These calculated values have been blurred a little, so none is exact.

The approximate r²SCAN+rVV10 number for the unrelaxed interfacial cleavage energy of the Mg(10$\bar{1}$0)/monolayer WSi$_2$N$_4$ junction is 0.5 J m-2.
For FeIr on top of a-HfO$_2$ (remark: a learned potential made the glass), the work of separation with slabs frozen at the interface geometry at the approximate DFT-r2SCAN level of theory is 2.14 J m-2.
Based on approximate r²SCAN+rVV10, the unrelaxed interfacial cleavage energy for monolayer HfS2 on TiTe2 is estimated at about 0.06 J m-2.
For largely disordered BaOs on top of a-Al$_2$O$_3$, interfacial oxygen 2 nm⁻² (remark: a learned potential made the glass), the work of separation with slabs frozen at the interface geometry at the approximate DFT-r2SCAN level of theory is about 2.34 J m-2.
The value we adopt for the approximate DFT-r2SCAN work of separation with slabs frozen at the interface geometry of crystalline Rh$_3$Nb on top of a-ZrO$_2$, interfacial oxygen 2 nm⁻² (remark: a learned potential made the glass) is about 3.54 J m-2.
The approximate r²SCAN+rVV10 unrelaxed interfacial cleavage energy for the IrO$_2$(110)/monolayer MoSe$_2$ junction is about 0.9 J m-2.
The table lists the approximate r²SCAN+rVV10 unrelaxed interfacial cleavage energy for the Zr(0001)/monolayer h-BN junction as 1.92 J m-2.
The entry for crystalline Ti$_3$NbN$_4$ on top of a-Al$_2$O$_3$, interfacial oxygen 7 nm⁻² (remark: a learned potential made the glass) records the approximate DFT-r2SCAN work of separation with slabs frozen at the interface geometry as 3.20 J m-2.
With exchange and correlation described by approximate DFT-r2SCAN, the work of separation with slabs frozen at the interface geometry for Ru$_3$Lu on top of a-HfO$_2$ (remark: a learned potential made the glass) is about 3.0 J m-2.
Within the approximate DFT-r2SCAN approximation, the work of separation with slabs frozen at the interface geometry for largely disordered AlPd on amorphous Al2O3 with 7 O/nm² between them (remark: a learned potential made the glass) takes the value 4.16 J m-2.
Note that the approximate r²SCAN+rVV10 unrelaxed interfacial cleavage energy for the Al(110)/monolayer MoSSe (Se side down) junction is about 0.8 J m-2.
The approximate r²SCAN+rVV10 functional places the unrelaxed interfacial cleavage energy for the RuAl(110)/monolayer ZrSe$_2$ junction at 1.67 J m-2.
The table lists the approximate r²SCAN+rVV10 unrelaxed interfacial cleavage energy for monolayer ZrS2 on ZrC(100) as 0.93 J m-2.
